# Approximate values from a learned model for materials that may not exist (not calculations)

We ran ML-r2SCAN+rVV10 on glassy silicon-oxygen-hydrogen (71 at.% Si, 8 at.% O and 21 at.% H, density 1.844 g/cm³) (remark: a learned potential made the glass) and found that its Young's modulus is 57 GPa.